Machine-learning estimates, not calculations

{"compound": "SiC", "system": "vacancy-assisted O on Si sites (with V_Si) [+2], 4H", "method": "surrogate r2SCAN", "kinetic barrier to long-range diffusion [eV]": 7.2}
{"compound": "β-Ga2O3", "system": "nearest-neighbour configuration of an interstitial Ga atom and Ge at a site normally held by Ga", "method": "ML-estimated HSE06", "charge-neutral pair binding energy [eV]": 0.22}